Estimates, from a fitted model

For each compound: ML-estimated melting point T_m [K]; ML-estimated incompressibility [GPa]
CdGa3O6 | 1817, 155
SrGe2Cu6 | 1179, 87